A fitted model's guesses for real and hypothetical materials (not simulated directly)

[an ML model of the study of adsorption in HSE06 (starting from r2SCAN's structures)] BaPd2P2 [P-3m1], (0001) surface: adsorption energy of OH by HSE06 = -1.10 eV
[ML-r2SCAN meta-GGA] amorphous La54Al33Sb13 oxide (remark: a learned potential made the glass): estimated gap with tail states = 3.80 eV
[ML-r2SCAN with hybrid band edges] a-TiZrO4/1L MoTe2 interface (remark: a learned potential made the glass; this method failed a lab check): electron barrier = 0.44 eV
[an ML model of a dielectric-dependent hybrid+SOC] BaSn0.5Ge0.5O3/BaTiO3 on KNb0.5Sb0.5O3(001) (remark: this method failed a lab check): hole barrier from the first layer into the second = -0.38 eV